# Values estimated by a neural network for real and hypothetical materials

Task: estimate the ML-r2SCAN+rVV10 result for BAsS (space group Pbam).
Answer: D_calc 3.81 g/cm³